Estimated by a model fitted to DFT

compound & symmetry & system & functional & migration barrier [eV] \\
\hline
cubic calcium fluoride & Fm$\bar{3}$m, No. 225 & vacancy-assisted diffusion of substitutional Sn on Ca sites, fluorite-type, charge state 0 & surrogate r2SCAN & 2.39 \\
Ge & Fd-3m & Ru migration by the interstitial mechanism, diamond-cubic, charge 0 & ML-r2SCAN & 0.74 \\
GaP & F-43m & W migration by the interstitial mechanism, zinc-blende, charge +4 & ML-estimated HSE06 & 1.76 \\
tetragonal tin monoxide & P4/nmm, No. 129 & vacancy-assisted diffusion of substitutional S on O sites, tetragonal, charge state +2 & ML-predicted HSE06 & 1.52 \\
Si3N4 & P63/m & vanadium migration by the interstitial mechanism, β-phase, charge 0 & estimated r2SCAN & 0.7 \\
hexagonal silicon carbide & P6$_{3}$mc, No. 186 & vacancy-assisted diffusion of substitutional In on C sites, 4H, charge state -2 & estimated r2SCAN & 4.67 \\
MgO & Fm-3m & Pt migration by the interstitial mechanism, rock-salt, charge 0 & ML-HSE06 & 0.82 \\
hexagonal boron nitride & P6$_{3}$/mmc, No. 194 & Se$_{i}$ diffusion, hexagonal, charge state -2 & ML-r2SCAN & 0.58 \\
trigonal lanthanum oxide & P$\bar{3}$m1, No. 164 & vacancy-assisted diffusion of substitutional As on O sites, hexagonal, charge state +1 & ML-predicted r2SCAN & 1.95 \\
cubic zinc telluride & F$\bar{4}$3m, No. 216 & Mg$_{i}$ diffusion, zinc-blende, charge state +2 & ML-estimated r2SCAN & 0.85 \\
hexagonal aluminum nitride & P6$_{3}$mc, No. 186 & Hf$_{i}$ diffusion, wurtzite, charge state +2 & ML-estimated HSE06 & 1.91 \\
ZrO2 & P42/nmc & Cr migration by the interstitial mechanism, tetragonal, charge +3 & surrogate HSE06 & 2.4 \\
cubic gallium arsenide & F$\bar{4}$3m, No. 216 & vacancy-assisted diffusion of substitutional P on As sites, zinc-blende, charge state -2 & ML-estimated HSE06 & 2.52 \\
rhombohedral lanthanum aluminate & R$\bar{3}$c, No. 167 & Ga$_{i}$ diffusion, rhombohedral, charge state +1 & ML-predicted HSE06 & 1.15 \\
ZnSe & F-43m & W migration by the vacancy mechanism, zinc-blende, on Zn's site, paired with a vacancy of Zn, charge -3 & estimated HSE06 & 1.74 \\
cubic cadmium telluride & F$\bar{4}$3m, No. 216 & Ge$_{i}$ diffusion, zinc-blende, charge state -2 & ML-estimated HSE06 & 0.94 \\
orthorhombic nickel monosilicide & Pnma, No. 62 & vacancy-assisted diffusion of substitutional Ru on Si sites, orthorhombic & ML-estimated r2SCAN & 1.85 \\
orthorhombic yttrium fluoride & Pnma, No. 62 & Sb$_{i}$ diffusion, orthorhombic, charge state -1 & ML-predicted r2SCAN & 0.71 \\
hexagonal gallium nitride & P6$_{3}$mc, No. 186 & Co$_{i}$ diffusion, wurtzite, charge state +3 & surrogate r2SCAN & 1.98 \\
cubic zinc sulfide & F$\bar{4}$3m, No. 216 & Co$_{i}$ diffusion, zinc-blende, charge state +3 & estimated HSE06 & 1.11 \\
orthorhombic hafnium oxide & Pca2$_{1}$, No. 29 & Pd$_{i}$ diffusion, polar orthorhombic, charge state 0 & ML-estimated HSE06 & 1.17 \\
cubic zirconium nitride & Fm$\bar{3}$m, No. 225 & vacancy-assisted diffusion of substitutional Pt on Zr sites, rock-salt & surrogate r2SCAN & 3.65 \\
orthorhombic titanium disilicide & Fddd, No. 70 & vacancy-assisted diffusion of substitutional Au on Ti sites, C54 & surrogate r2SCAN & 4.63 \\
cubic carbon & Fd$\bar{3}$m, No. 227 & Ni$_{i}$ diffusion, diamond-cubic, charge state +2 & ML-estimated HSE06 & 1.48 \\
tetragonal tin dioxide & P4$_{2}$/mnm, No. 136 & vacancy-assisted diffusion of substitutional C on O sites, rutile, charge state +2 & ML-r2SCAN & 2.09 \\
InP & F-43m & Al migration by the vacancy mechanism, zinc-blende, on In's site, paired with a vacancy of In, charge -3 & ML-HSE06 & 2.33 \\
tetragonal germanium dioxide & P4$_{2}$/mnm, No. 136 & Ca$_{i}$ diffusion, rutile, charge state +2 & surrogate HSE06 & 0.39 \\
WSe2 & P63/mmc & Cr migration by the interstitial mechanism, bulk 2H, charge +1 & surrogate r2SCAN & 1.05 \\
cubic yttrium oxide & Ia$\bar{3}$, No. 206 & N$_{i}$ diffusion, bixbyite, charge state -1 & estimated HSE06 & 1.68 \\
cubic silicon & Fd$\bar{3}$m, No. 227 & Mn$_{i}$ diffusion, diamond-cubic, charge state +2 & estimated r2SCAN & 0.84 \\
BeO & P63mc & Re migration by the interstitial mechanism, wurtzite, charge +2 & surrogate r2SCAN & 2.35 \\
Sc2O3 & Ia-3 & Sn migration by the interstitial mechanism, bixbyite, charge +4 & ML-estimated r2SCAN & 2.14 \\